CsNpIn2Cl6 in P63cm / ML-r2SCAN+rVV10 / estimated lowest direct energy gap with spin–orbit effects: 1.64 eV
Na8GeSb4 in Fd-3m / ML-HSE06 / estimated lowest direct energy gap with spin–orbit effects: 0.57 eV
orthorhombic ThHo$_2$Na$_3$Rb$_5$F$_{18}$ in Pmn2$_1$ / ML-r²SCAN (remark: 4f levels left out) / estimated lowest direct energy gap with spin–orbit effects: 6.87 eV
RbLaHgS$_3$ in Cmcm / ML-r2SCAN+rVV10 / estimated lowest direct energy gap with spin–orbit effects: 2.17 eV